At the ML-HSE06 level, BaScPH2 [Cmcm] shows a predicted least direct gap of 0.90 eV.